Approximate values: calculated results with some random noise added.

If you need the Em in the (0 0 1) plane for B migration by the interstitial mechanism in La2O3 (P-3m1, hexagonal, charge +3) (remark: The lowest form's or the saddle's largest moves, in the smaller cell and then in HSE06, add up to over 0.8 Å, so HSE06's value is less sure), approximate DFT (r2SCAN) gives 0.9 eV.
Next is a Σ11(113) GB in Cu with interstitial S (site 2) and substitutional O (compressed site) in a 2× supercell, where approximate DFT (r2SCAN) puts the average segregation energy per defect at -0.3 eV.
Checked the approximate hybrid DFT (HSE06) metastable (0/-) thermodynamic transition level below the conduction band edge for fluorine incorporated on the oxygen sublattice next to fluorine incorporated on the oxygen sublattice in sapphire (Al2O3) and got 0.00 eV.
The approximate r2SCAN+rVV10 with HSE06 band edges number for the valence band offset of HfSeS with respect to Mo0.25W0.75S2 of Mo0.25W0.75S2 on HfSeS (remark: this method failed a lab check: barrier for holes) is about -0.04 eV.
For InP(110)/Bi4Si3O12(110), we find the approximate r2SCAN+rVV10 with HSE06 band edges valence band offset of InP with respect to Bi4Si3O12 to be about 1.9 eV.
Next is the largely disordered Cd3Pd/amorphous HfO2 interface, with 2 O/nm² at the interface (remark: a learned potential made the glass), where approximate DFT (r2SCAN) puts the unrelaxed Wad at 2.2 J m⁻².
Using approximate DFT (r2SCAN), we find that the three-dimensional diffusion barrier (upper limit) for Zn_i migration in HfO4Si (#141, zircon-type, q=+2) is 2.3 eV.
Q: What is the approximate r2SCAN+rVV10 with HSE06 band edges valence band offset of Bi2Se3 with respect to MoSeTe for a bilayer with MoSeTe on top of Bi2Se3 (remark: unreliable, as it has next to no gap; this method failed a lab check: barrier for holes)? A: about -0.79 eV.
If approximate hybrid DFT (HSE06) is used for chlorine incorporated on the sulfur sublattice next to a vacancy on the sulfur sublattice in tungstenite (S2W) (#194), the resulting E_bind (positive = bound) for neutral defects is 0.28 eV.
Result for Co_i migration in As2GaIn (#115, ordered zinc-blende, q=+1, unpaired electrons: 2) (remark: The search reached its limit of time before it had tried every likely hop, so a lower path is likelier than usual), approximate DFT (r2SCAN) level, Em in the (0 0 1) plane: about 0.38 eV.
